At the ML-DFT-r2SCAN level, the (001) surface plane of Sr2AgReO6 in #14 (from the bulk band edges) shows a valence band maximum below the vacuum level of 3.81 eV.
At the ML-r²SCAN+rVV10 level, the (113) surface plane of potassium oxide in #132 (from the bulk band edges) shows a valence band maximum below the vacuum level of 1.88 eV.